# Approximate values from a learned model for possibly hypothetical materials (not simulated directly)

With ML-r2SCAN+rVV10, we obtain for C6H6TlMgN4 [P2_1/c, No. 14] a shear modulus G of 6.7 GPa. With ML-r2SCANh, we obtain for Ba3O7Ru2 [I4/mmm, No. 139] an electronic dielectric constant of 6.66. Calculations on Ni(001) on a ζ-Fe2N-structured W2C(101) substrate with ML-r2SCAN+rVV10 (remark: this method failed a lab check) yield a work of separation (WoS) of 4.49 J/m^2. With ML-DFT-r2SCAN, we obtain for Gd3CoAlS7 [P63] (remark: without LO-TO splitting) a top zone-centre optical mode of 476 cm^-1. With ML-r2SCAN+U, we obtain for a (01-12)-oriented surface of aluminum fluoride (AlF3) [R-3c, No. 167] (from the bulk band edges) an ionization energy of 11.53 eV. Calculations on ThScNi3Mo2O13 [C2/m] with ML-r2SCAN+U, with HSE06's ε∞ yield a static ε_r of 16.4. Calculations on MgN2Ta [I4_1/amd, No. 141] with ML-r2SCAN, quasi-harmonic to first order yield a mean linear thermal expansion coefficient at 300 K from r2SCAN of 8.2 10⁻⁶/K. Calculations on SrZrO3/CaTi0.5Hf0.5O3 on KNbO3(001) with an ML model of a dielectric-dependent hybrid with spin–orbit coupling (remark: this method failed a lab check) yield a conduction band discontinuity ΔE_c (positive if higher in CaHf0.5Ti0.5O3) of -0.81 eV. With ML-DFT-r2SCAN, we obtain for Ti and Zr on each other's sites in ZrTiAs [I4/mmm] (charge: 0) a total energy change on exchanging the positions of two nearby atoms of 1.21 eV. With ML-DFT-r2SCAN, we obtain for largely disordered Y3Lu on Al2O3 (remark: a learned potential made the glass) a work of separation W_sep without relaxation of 4.66 J/m^2. Calculations on CrPS6Tl6 [P2_1/m, No. 11] (at 300 K) with ML-r2SCAN+rVV10 yield a lattice thermal conductivity without isotope scattering of 0.41 W/mK. With ML-DFT-r2SCAN, we obtain for PrGdGeO5 [C2/c] an effective mass of holes of 2.31 m₀. Calculations on Al3LaPd4 [P2_1/m, No. 11] with ML-DFT-r2SCAN yield a formation energy from the elements of -0.87 eV/atom. Calculations on a-Ge–Sb–Te–S (36 at.% Ge, 9 at.% Sb, 17 at.% Te and 38 at.% S) with ML-r2SCAN+D3 (remark: a learned potential made the glass) yield an E_form of -0.12 eV/atom. Calculations on GaSb0.0625P0.9375/AlAs on InAs(110) with ML-HSE06 with spin–orbit coupling (remark: this method failed a lab check) yield a valence band discontinuity ΔE_v (positive if higher in GaP0.9375Sb0.0625) of 0.43 eV. With ML-r2SCAN+rVV10 with HSE06 band edges, we obtain for a Cu3Au(111) contact to 1L-SnSe2 (remark: this method failed a lab check) an electron injection barrier of 0.00 eV.